Estimates, from a fitted model

# ML-estimated Debye temperature [K]; ML-estimated thermal conductivity [W/(cm K)]; ML-estimated volume modulus [gigapascals]; ML-estimated mean atomic volume [Å³ per atom]
MnFe1.6Co0.4As2 (I4/mmm): 310 0.0370 91 14.34
SbCr2Ge2: 310 0.070 80 17.19
GaCe3: 170 0.0438 36.9 28.4
Al2Rh3Pr5: 190 0.064 71 23.7
CuIn5Se7: 200 0.0236 37.5 27.3
NiMnP: 410 0.069 131 12.00
TiC6: 880 0.71 191 8.59
Pd2O3: 390 0.156 193 11.34
Sr3Co0.08Ni0.92RhO6: 350 0.0216 125 13.38
Bi1.8Sb0.2Rh3.5S2: 200 0.0284 108 18.57
Rh3Al2Ba (Imma): 340 0.223 116 17.83
EuRu3W: 260 0.118 186 16.67
LiCoS1.9345Se0.1235: 380 0.0393 62 16.26
BaAl2Bi2 (P21/m): 180 0.0255 37.3 31.8
CoSi2Sn2Ir5: 290 0.136 234 14.97
SnLaKS4: 200 0.0107 24.7 27.7